amorphous Zr86Sr14 oxide by ML-r2SCAN with HSE06's shift (remark: a learned potential made the glass; this method failed a lab check) => predicted Eg (Tauc) 5.16 eV
melt-quenched amorphous Hf0.59Ba0.41OxNy (N/(N+O) = 0.5) by ML-r2SCAN with HSE06's shift (remark: a learned potential made the glass; this method failed a lab check) => predicted Eg (Tauc) 3.03 eV
melt-quenched amorphous Ge47Se26Te27 by ML-r2SCAN with HSE06's shift (remark: a learned potential made the glass; this method failed a lab check) => predicted Eg (Tauc) 0.56 eV
melt-quenched amorphous SiO2-BaO-P2O5 (46.2 mol% BaO and 2.6 mol% P2O5, balance SiO2) by ML-r2SCAN with HSE06's shift (remark: a learned potential made the glass; this method failed a lab check) => predicted Eg (Tauc) 6.03 eV
amorphous In7Te64Se29 by ML-r2SCAN with HSE06's shift (remark: a learned potential made the glass; this method failed a lab check) => predicted Eg (Tauc) 0.62 eV
melt-quenched amorphous Ge34Se8Te58 by ML-r2SCAN with HSE06's shift (remark: a learned potential made the glass; this method failed a lab check) => predicted Eg (Tauc) 0.54 eV
amorphous La51Si18Al17Mg14 oxide by ML-r2SCAN with HSE06's shift (remark: a learned potential made the glass; this method failed a lab check) => predicted Eg (Tauc) 5.71 eV
melt-quenched amorphous Ge20S26Se50Te4 by ML-r2SCAN with HSE06's shift (remark: a learned potential made the glass; this method failed a lab check) => predicted Eg (Tauc) 1.80 eV
amorphous Ge59Si20Zn13Ti8 oxide by ML-r2SCAN with HSE06's shift (remark: a learned potential made the glass; this method failed a lab check) => predicted Eg (Tauc) 4.74 eV
amorphous Si72Mg16Al12 oxide by ML-r2SCAN with HSE06's shift (remark: a learned potential made the glass; this method failed a lab check) => predicted Eg (Tauc) 6.62 eV
melt-quenched amorphous La2O3-Bi2O3-TeO2 (20.8 mol% Bi2O3 and 11.3 mol% TeO2, balance La2O3) by ML-r2SCAN with HSE06's shift (remark: a learned potential made the glass; this method failed a lab check) => predicted Eg (Tauc) 3.50 eV
melt-quenched amorphous HfO2-Y2O3-SiO2 (27.4 mol% Y2O3 and 10.2 mol% SiO2, balance HfO2) by ML-r2SCAN with HSE06's shift (remark: a learned potential made the glass; this method failed a lab check) => predicted Eg (Tauc) 5.58 eV
melt-quenched amorphous Ta2O5-SrO-HfO2-SiO2 (25.8 mol% Ta2O5, 25.2 mol% HfO2 and 5 mol% SiO2, balance SrO) by ML-r2SCAN with HSE06's shift (remark: a learned potential made the glass; this method failed a lab check) => predicted Eg (Tauc) 5.15 eV
melt-quenched amorphous HfO2-MgO (32 mol% MgO, balance HfO2) by ML-r2SCAN with HSE06's shift (remark: a learned potential made the glass; this method failed a lab check) => predicted Eg (Tauc) 5.58 eV
melt-quenched amorphous S14Sb22Te64 by ML-r2SCAN with HSE06's shift (remark: a learned potential made the glass; this method failed a lab check) => predicted Eg (Tauc) 0.59 eV
amorphous Ge47Sb15Te38 by ML-r2SCAN with HSE06's shift (remark: a learned potential made the glass; this method failed a lab check) => predicted Eg (Tauc) 0.33 eV
melt-quenched amorphous HfO2-SiO2-Sc2O3 (30.8 mol% SiO2 and 2.6 mol% Sc2O3, balance HfO2) by ML-r2SCAN with HSE06's shift (remark: a learned potential made the glass; this method failed a lab check) => predicted Eg (Tauc) 5.75 eV
melt-quenched amorphous HfO2-TiO2-Ta2O5 (37.7 mol% TiO2 and 14.3 mol% Ta2O5, balance HfO2) by ML-r2SCAN with HSE06's shift (remark: a learned potential made the glass; this method failed a lab check) => predicted Eg (Tauc) 4.32 eV
amorphous Si89Al11 oxynitride with 44% N by ML-r2SCAN with HSE06's shift (remark: a learned potential made the glass; this method failed a lab check) => predicted Eg (Tauc) 5.31 eV
melt-quenched amorphous Ta2O5/HfO2-doped TiO2 (13 mol% Ta2O5 and 10.2 mol% HfO2) by ML-r2SCAN with HSE06's shift (remark: a learned potential made the glass; this method failed a lab check) => predicted Eg (Tauc) 4.13 eV
melt-quenched amorphous As13Se69Te18 by ML-r2SCAN with HSE06's shift (remark: a learned potential made the glass; this method failed a lab check) => predicted Eg (Tauc) 1.08 eV
melt-quenched amorphous La2O3-HfO2-ZrO2 (38.8 mol% HfO2 and 17.3 mol% ZrO2, balance La2O3) by ML-r2SCAN with HSE06's shift (remark: a learned potential made the glass; this method failed a lab check) => predicted Eg (Tauc) 5.25 eV
melt-quenched amorphous TeO2-HfO2-ZrO2-Al2O3 (31.5 mol% HfO2, 17.4 mol% ZrO2 and 8.7 mol% Al2O3, balance TeO2) by ML-r2SCAN with HSE06's shift (remark: a learned potential made the glass; this method failed a lab check) => predicted Eg (Tauc) 4.01 eV
amorphous B51Ga49 oxide by ML-r2SCAN with HSE06's shift (remark: a learned potential made the glass; this method failed a lab check) => predicted Eg (Tauc) 4.90 eV